Task: estimate the ML-DFT-r2SCAN result for Ba₇LiPr₂Co₇Ni₉ (P4/nmm, #129) (remark: 4f moments left out).
Answer: absolute DOS spin polarization at EF 13.4 %

Task: estimate the ML-r2SCAN+rVV10 with HSE06 band edges result for a trigonal silica(101̄0)/rhombohedral KSmS₂(0001) heterostructure (remark: 4f levels left out).
Answer: ΔEc (SiO₂ relative to KSmS₂) -0.32 eV

Q: What does ML-DFT-PBEsol give for Mg3Si2 (R-3c)?
A: The DOS at the Fermi level is 0.215 per eV per atom.

Task: estimate the ML-r2SCAN + SOC result for AuInS₂ (P2/c, #13).
Answer: α (VB spin splitting) 0.0000 eV Å